| Formula | Space group | Case | Method | Remark | Result |
|---|---|---|---|---|---|
| HfGeS$_{3}$ | Pnma | (101) surface plane | ML-r2SCAN | - | specific surface energy 0.12 J/m^2 |
| Ir(111)/wolframite-structured MgWO$_{4}$(010) interface | - | - | ML-r2SCAN+rVV10 | this method failed a lab check | interfacial cleavage energy 0.82 J/m^2 |
| Fr$_{2}$PdBr$_{4}$ | P4/mmm | - | ML-HSE06 | - | electronic dielectric constant 2.88 |
| FBi$_{2}$CaAg | P4/mmm | - | ML-r2SCAN | - | unscreened plasma frequency 5.23 eV |
| ZrO$_{2}$–AuCr interface | - | - | ML-r2SCAN | a learned potential made the glass; this method failed a lab check | EWF 4.28 eV |
| SrCa(O2)2 | P4/mmm | (001) surface | ML-r2SCAN+rVV10 | - | VBM depth below vacuum 5.06 eV |
| Th$_{6}$Pd$_{5}$Pt$_{19}$Au$_{2}$ | I4/mmm | - | ML-r2SCAN | - | predicted band gap 0.00 eV |
| KNb$_{2}$Ag$_{2}$Te$_{2}$Au$_{7}$S$_{8}$ | I222 | (100) surface plane | ML-r2SCAN+rVV10 | - | VBM depth below vacuum 5.32 eV |
| Zr3GeC2 | Imm2 | - | ML-r2SCAN+rVV10 | - | formation energy -0.94 eV atom⁻¹ |
| C2/c SrGa4O7(001) on P4mm BaTiO3(110) | - | - | ML-r2SCAN+rVV10 | this method failed a lab check | work of separation (WoS) 1.88 J/m^2 |
| Y$_{2}$Pt$_{2}$O$_{7}$ | C222$_{1}$ | - | ML-DD-r2SCANH with spin-orbit coupling | - | predicted band gap 3.30 eV |
| MgPd$_{2}$Bi | Fm$\bar{3}$m | palladium vacancy diffusion, path: the easiest | ML-r2SCAN on a learned potential's paths | - | migration barrier 0.57 eV |
| Zn$_{3}$BeTe$_{4}$ | P$\bar{4}$3m | Li$_\text{Be}$ | ML-HSE06 | further charges may be stable | (0/1-) thermodynamic transition level above the valence band edge 0.08 eV |
| Cs$_{3}$Li$_{3}$Ce$_{3}$N$_{2}$O$_{13}$ | Pc | - | ML-r2SCAN | - | static relative permittivity 14.4 |
| Cu$_{2}$Si$_{3}$O$_{8}$ | C2/m | - | ML-r2SCAN | - | effective mass of holes 4.9 m_e |
| Bi$_{23}$CuAl$_{8}$O$_{48}$ | P1 | - | ML-r2SCAN | - | electronic dielectric constant 5.66 |
| TaBeSi | P6$_{3}$/mmc | - | ML-r2SCAN | - | predicted band gap 0.00 eV |
| Na2BeO2 | P21/c | - | ML-r2SCAN | - | electronic dielectric constant 2.51 |
| V4Ga3Al | Pm | - | ML-r2SCAN | - | predicted band gap 0.00 eV |
| C$_{8}$H$_{17}$N$_{3}$O$_{5}$ | P2$_{1}$ | - | ML-r2SCAN+D4 | - | shear modulus 8.1 GPa |
| amorphous (SiO$_{2}$)$_{0.836}$(Al$_{2}$O$_{3}$)$_{0.058}$(GeO$_{2}$)$_{0.106}$ | - | - | ML-r2SCAN+rVV10 | a learned potential made the glass | E 67 GPa |
| MnCo$_{2}$Ni$_{12}$As$_{3}$Pd$_{6}$ | Pnma | (011) surface plane | ML-r2SCAN | - | specific surface energy 1.64 J/m^2 |
| Bi$_{2}$S$_{6}$O$_{21}$ | P$\bar{1}$ | Sn$_\text{Bi}$, under the most favorable growth conditions for the defect | ML-r2SCAN with HSE06 band edges | further charges may be stable | formation energy ΔE$_{f}$ with the Fermi level at the center of the bandgap 0.86 eV |
| LaAg8Al7Te16 | I-4 | - | ML-HSEsol | - | predicted band gap 2.02 eV |
| GaSb$_{0.75}$As$_{0.25}$/Ga$_{0.875}$In$_{0.125}$As heterostructure on Al$_{0.6875}$Ga$_{0.3125}$As$_{0.625}$Sb$_{0.375}$(001) | - | - | ML-HSE06 with spin–orbit coupling | this method failed a lab check | E$_{c}$(In$_{0.125}$Ga$_{0.875}$As) - E$_{c}$(GaAs$_{0.25}$Sb$_{0.75}$) -0.50 eV |
| GaSCl | R3m | (11$\bar{2}$0) surface plane | ML-r2SCAN | - | VBM depth below vacuum 7.17 eV |
| V$_{2}$Si$_{3}$Au | P6$_{3}$/mmc | (20$\bar{2}$3) surface plane | ML-PBEsol | - | specific surface energy 1.68 J/m^2 |
| BaNiF$_{4}$ | Cmc2$_{1}$ | (010) surface plane, from the bulk band edges | ML-HSE06 | - | VBM depth below vacuum 8.36 eV |
| double perovskite Sr$_{2}$CaTeO$_{6}$ | - | - | ML-r2SCAN | - | formation energy -2.62 eV atom⁻¹ |
| amorphous Sb79Ti21 oxynitride with 10% N | - | - | ML-r2SCAN | a learned potential made the glass | predicted band gap E$_{g}$ including band-tail states 2.28 eV |
| Ca$_{2}$GeBi$_{2}$O$_{7}$ | C2/c | - | ML-HSE06 | - | predicted band gap 3.81 eV |
| OsBeSi | Fdd2 | - | ML-r2SCAN | - | formation energy -0.47 eV atom⁻¹ |